{"formula": "Bi2Se3O10 (100) (C2/c) covered by LiF (100) (Fm-3m)", "xc": "ML-r2SCAN+rVV10", "interface dipole [eV]": -0.68}
{"formula": "RaO2F3", "sg": "P-1", "xc": "ML-r2SCAN+rVV10", "highest phonon frequency [cm-1]": 1835}
{"formula": "Sr3LuB3RhO9", "sg": "P4/mmm", "case": "at 300 K", "xc": "ML-r2SCAN", "frequency below which heat is carried (90%) [cm-1]": 237}
{"formula": "BaOCNI", "sg": "Pnma", "xc": "ML-r2SCAN shifted to the HSE06 gap+SOC", "Abbe number": 30.5}